Compound & Functional & Remark & Result \\
\hline
MgCl2(0001)/Ca3SiO(110) & ML-r²SCAN+rVV10 with HSE06 band edges & - & valence band offset of MgCl2 with respect to Ca3SiO -6.4 eV \\
As2O5(101)/PbSe(110) & ML-r²SCAN+rVV10 with HSE06 band edges & - & valence band offset of As2O5 with respect to PbSe -3.3 eV \\
Na2Te(111)/CaF2(110) & ML-r²SCAN+rVV10 with HSE06 band edges & - & valence band offset of Na2Te with respect to CaF2 5.0 eV \\
Li3TaO4(001)/Ga2Se3(010) & ML-r²SCAN+rVV10 with HSE06 band edges & - & valence band offset of Li3TaO4 with respect to Ga2Se3 -2.8 eV \\
SmSF(001)/Cu3VS4(100) & ML-r²SCAN+rVV10 with HSE06 band edges & 4f levels left out & valence band offset of SmSF with respect to Cu3VS4 -1.2 eV \\
GaAs(110)/CrCl3(0001) & ML-r²SCAN+rVV10 with HSE06 band edges & - & valence band offset of GaAs with respect to CrCl3 2.9 eV \\
Fm-3m CsH(100) on Pnnm OsSb2(110) & ML-r²SCAN+rVV10 with HSE06 band edges & - & valence band offset of CsH with respect to OsSb2 0.0 eV \\
P3221 SiO2(01-11) on C2/c LuNbO4(110) & ML-r²SCAN+rVV10 with HSE06 band edges & - & valence band offset of SiO2 with respect to LuNbO4 -1.0 eV \\
MgH2(100)/CuInS2(110) & ML-r²SCAN+rVV10 with HSE06 band edges & - & valence band offset of MgH2 with respect to CuInS2 -2.1 eV \\
SrHfO3(001)/Te(10-10) & ML-r²SCAN+rVV10 with HSE06 band edges & - & valence band offset of SrHfO3 with respect to Te -2.7 eV \\
Ca2Ge(001)/SrY2O4(100) & ML-r²SCAN+rVV10 with HSE06 band edges & - & valence band offset of Ca2Ge with respect to SrY2O4 4.2 eV \\
SrF2(110)/BaNb2O6(010) & ML-r²SCAN+rVV10 with HSE06 band edges & - & valence band offset of SrF2 with respect to BaNb2O6 -2.2 eV \\
KF(100)/KLaO2(10-14), lattice match 2 & ML-r²SCAN+rVV10 with HSE06 band edges & - & valence band offset of KF with respect to KLaO2 -3.5 eV \\
HfSe2(0001)/ZnGeAs2(100) & ML-r²SCAN+rVV10 with HSE06 band edges & - & valence band offset of HfSe2 with respect to ZnGeAs2 -0.7 eV \\
Zn2SnO4(100) [spinel (110)]/rhombohedral GeTe(11-20) & ML-r²SCAN+rVV10 with HSE06 band edges & - & valence band offset of Zn2SnO4 with respect to GeTe -2.8 eV \\
Fm-3m KF(100) on P212121 BaSiO3(001) & ML-r²SCAN+rVV10 with HSE06 band edges & - & valence band offset of KF with respect to BaSiO3 -2.0 eV \\
Mg2NF(101)/SnTe(110) & ML-r²SCAN+rVV10 with HSE06 band edges & - & valence band offset of Mg2NF with respect to SnTe -1.7 eV \\
monoclinic BiVO4(010)/BaTiSi3O9(0001) & ML-r²SCAN+rVV10 with HSE06 band edges & - & valence band offset of BiVO4 with respect to BaTiSi3O9 0.3 eV \\
P(010)/TiO2(100) [P4_2/mnm] & ML-r²SCAN+rVV10 with HSE06 band edges & - & valence band offset of P with respect to TiO2 3.0 eV \\
RbHgF3(110)/DyCl3(010), lattice match 2 & ML-r²SCAN+rVV10 with HSE06 band edges & 4f levels left out & valence band offset of RbHgF3 with respect to DyCl3 0.9 eV \\
CdCN2(11-20)/InTaO4(010) & ML-r²SCAN+rVV10 with HSE06 band edges & - & valence band offset of CdCN2 with respect to InTaO4 1.8 eV \\
LiBr(110)/YNiSb(110) & ML-r²SCAN+rVV10 with HSE06 band edges & - & valence band offset of LiBr with respect to YNiSb -4.2 eV \\
FeAs2(010)/BaNiF6(11-20) & ML-r²SCAN+rVV10 with HSE06 band edges & - & valence band offset of FeAs2 with respect to BaNiF6 2.7 eV \\
trigonal GeO2(10-10)/TiO2(101) [P4_2/mnm] & ML-r²SCAN+rVV10 with HSE06 band edges & - & valence band offset of GeO2 with respect to TiO2 -1.6 eV \\
KMnF3(100)/AgIn5Se8(001) & ML-r²SCAN+rVV10 with HSE06 band edges & - & valence band offset of KMnF3 with respect to AgIn5Se8 0.0 eV \\
Fm-3m PbSe(100) on F-43m YP(110) & ML-r²SCAN+rVV10 with HSE06 band edges & - & valence band offset of PbSe with respect to YP 0.6 eV \\
ZnAl2Te4(100)/Ga2AsP(100) [zincblende (110)] & ML-r²SCAN+rVV10 with HSE06 band edges & - & valence band offset of ZnAl2Te4 with respect to Ga2AsP -0.8 eV \\
MgV2O6(201)/MoSe2(0001) & ML-r²SCAN+rVV10 with HSE06 band edges & - & valence band offset of MgV2O6 with respect to MoSe2 -3.5 eV \\
tetragonal BaTiO3(100)/Sc2O3(100) & ML-r²SCAN+rVV10 with HSE06 band edges & - & valence band offset of BaTiO3 with respect to Sc2O3 0.5 eV \\
GaGeTe(0001)/ZnO(11-20) & ML-r²SCAN+rVV10 with HSE06 band edges & - & valence band offset of GaGeTe with respect to ZnO 1.8 eV \\
Ga2AsP(100) [zincblende (110)]/tetragonal ZrO2(100) & ML-r²SCAN+rVV10 with HSE06 band edges & - & valence band offset of Ga2AsP with respect to ZrO2 3.7 eV \\
SrF2(110)/Ba3Nb2O8(01-12) & ML-r²SCAN+rVV10 with HSE06 band edges & - & valence band offset of SrF2 with respect to Ba3Nb2O8 -2.3 eV \\